Estimated by a model fitted to DFT

According to ML-estimated r²SCAN+rVV10, rhombohedral MoB2(10-11) deposited on bcc Na(110) has a work of separation per unit area of 1.86 J m-2.

At the ML-estimated r²SCAN+rVV10 level, orthorhombic PtSi(100) deposited on L12 Ni3Si(100) shows a work of separation per unit area of 4.26 J m-2.

According to ML-estimated r²SCAN+rVV10, P-31c Ti6O(0001) on Fm-3m GeTe(111) (remark: this method failed a lab check: work of separation) has a work of separation per unit area of 2.77 J m-2.

According to ML-estimated r²SCAN+rVV10, Pm-3m YbIn(100) on Fm-3m Cs2PbCl6(100) (remark: this method failed a lab check: work of separation) has a work of separation per unit area of 2.22 J m-2.

At the ML-estimated r²SCAN+rVV10 level, β′-NbRu(101) deposited on rhombohedral KLaTe2(0001) (remark: this method failed a lab check: work of separation) shows a work of separation per unit area of 0.35 J m-2.

According to ML-estimated r²SCAN+rVV10, Fd-3m YNi2(111) on P4/mmm PdHg(101) has a work of separation per unit area of 2.76 J m-2.

According to ML-estimated r²SCAN+rVV10, CoAl(110) on Ta-ended TaN(0001) (tungsten carbide structure) (remark: this method has passed no lab check, and failed one on pairs that react) has an interface separation energy of 5.15 J m-2.

At the ML-estimated r²SCAN+rVV10 level, tetragonal BaSrTi2O6(100) [perovskite (110)] deposited on cubic Cu3NbS4(110) shows a work of separation per unit area of 1.19 J m-2.

At the ML-estimated r²SCAN+rVV10 level, hexagonal Nb5N6(10-10) deposited on cubic LuMg(100) shows a work of separation per unit area of 4.84 J m-2.

According to ML-estimated r²SCAN+rVV10, rhombohedral HgIn(10-14) deposited on rhombohedral Sb(0001) has a work of separation per unit area of 0.61 J m-2.

According to ML-estimated r²SCAN+rVV10, antiperovskite Na3OCl(100) deposited on cubic LaP(100) has a work of separation per unit area of 1.73 J m-2.

At the ML-estimated r²SCAN+rVV10 level, hexagonal Ru(0001) deposited on antiperovskite Ti3AlC(111) shows a work of separation per unit area of 5.33 J m-2.

According to ML-estimated r²SCAN+rVV10, Immm Nb3B4(001) on I4/mcm Mo5Si3(100) has a work of separation per unit area of 4.63 J m-2.

At the ML-estimated r²SCAN+rVV10 level, hexagonal TaS2(0001) deposited on orthorhombic BaZnF4(010) (remark: this method failed a lab check: work of separation) shows a work of separation per unit area of 0.27 J m-2.

According to ML-estimated r²SCAN+rVV10, rock-salt LiF(100) deposited on chalcopyrite AgInTe2(001) has a work of separation per unit area of 0.15 J m-2.

At the ML-estimated r²SCAN+rVV10 level, α2-Ti3Al(0001) deposited on λ-LaBO3(011) (remark: this method failed a lab check: work of separation) shows a work of separation per unit area of 1.23 J m-2.